ML-r²SCAN gives orthorhombic HfAl₆Zn₅ (Cmmm) an energy of the lowest-lying plasmon of 15 eV.